Values estimated by a neural network for possibly hypothetical materials:

Compound	Symmetry	System	Functional	Remark	Result
amorphous ZrO2 with a crystalline Os3Nb metal gate	-	-	ML-r2SCAN	a learned potential made the glass	work of separation with slabs frozen at the interface geometry 2.9 J m⁻²
AsIr6Ru2O20	Cm, no. 8	-	ML-r2SCAN+rVV10	-	incompressibility 212 GPa
Lu3BS6	Cmc21, no. 36	missing S atom (v_S), in the growth that favours it most	ML-r2SCAN with HSE06 band edges	further charges may be stable	ΔHf (EF = E_VBM + Eg/2) 2.0 eV
Cr-Pd-In compound CrPd14In	P4/mmm, no. 123	-	ML-r2SCAN	-	ħω_p 4.2 eV
Hg0.625Zn0.375S0.8125Te0.1875/Zn0.8125Cd0.1875Se on GaAs(110)	-	-	ML-HSE06 + spin-orbit coupling	this method failed a lab check	conduction band step from Hg0.625Zn0.375S0.8125Te0.1875 to Zn0.8125Cd0.1875Se 1.0 eV
amorphous As33Ge7Ga5Te51Se4	-	-	an ML model of a learned potential	-	ρ_mass 5.2 g cm⁻³
ZrW2(100) (Fd-3m) covered by WC(10-10) (P-6m2)	-	-	ML-r2SCAN+rVV10	this method failed a lab check	W_sep 5.4 J m⁻²
Cu3Au(100) (Pm-3m) deposited on ZnTe(100) (F-43m)	-	-	ML-r2SCAN+rVV10 with HSE06 band edges	this method failed a lab check	n-type SBH 1.4 eV
Zn2TiO4	Fd-3m	-	ML-HSE06	-	ion-clamped dielectric constant 4.2
MgAl2HgGeTe3	C2221	Te on Hg's site	ML-HSE06	further charges may be stable	(+/0) thermodynamic transition level above the valence band edge 0.5 eV
interface of NaSbO3 with KTaO3, strained to Ba0.5Sr0.5TiO3 (001)	-	-	an ML model of a dielectric-dependent hybrid + spin-orbit coupling	this method failed a lab check	valence band step from KTaO3 to NaSbO3 -0.4 eV
SiO2/HfO2 (amorphous, oxide dipole layer with In/V = 50/50)	-	-	ML-r2SCAN	a learned potential made the glass; this method failed a lab check; the HfO2 is largely crystalline	gate threshold voltage shift -0.14 V
PdGeSe3	C2/m	(10-1) surface	ML-r2SCAN	-	surface energy 0.1 J m⁻²
Sb(0001)–monolayer MoS2 interface	-	-	ML-r2SCAN+rVV10 with HSE06 band edges	this method failed a lab check	n-type SBH 0.2 eV
BL PdI2O6	-	-	ML-r2SCAN+rVV10	this method failed a lab check	work of separation W_sep 0.80 J m⁻²
HfSi(210) (Pnma) deposited on Cu2O(110) (Pn-3m)	-	-	ML-r2SCAN+rVV10 with HSE06 band edges	this method failed a lab check	n-type SBH 0.8 eV
Y-Ru-Pt compound Y4Ru2Pt	R-3m, no. 166	-	ML-r2SCAN	-	predicted E_gap 0.0 eV
Si2As	I41/amd, no. 141	(116) surface plane	ML-r2SCAN+rVV10	-	workfunction 4.8 eV
PtCoO2/O-terminated diamond(111) metal-semiconductor junction	-	-	ML-r2SCAN	-	interfacial energy -3.9 J m⁻²
CaCl2(010) (Pnnm) covered by NiO(100) (Fm-3m)	-	-	ML-r2SCAN+rVV10	this method failed a lab check	W_sep 0.5 J m⁻²
barium cobalt tungsten oxide Ba2CoWO6	P21/c, no. 14	-	ML-r2SCAN+U	-	orientation-averaged linear expansion coefficient α(300 K) 11 ppm/K
lead tin sulfide PbSn3S4	R-3, no. 148	-	ML-r2SCAN+rVV10	-	average lattice thermal conductivity κL at 300 K without isotope scattering (Boltzmann transport equation, r2SCAN) 1.2 W/(m K)
cadmium plutonium fluoride CdPuF6	Fm-3m, no. 225	at 300 K	ML-r2SCAN	-	lattice thermal conductivity κl in the absence of isotopic disorder 2.5 W/(m K)
Pr-Cr-Al compound PrCr2Al20	Fd-3m, no. 227	-	ML-r2SCAN, quasi-harmonic to first order	-	mean linear thermal expansion coefficient at 300 K from r2SCAN 15 ppm/K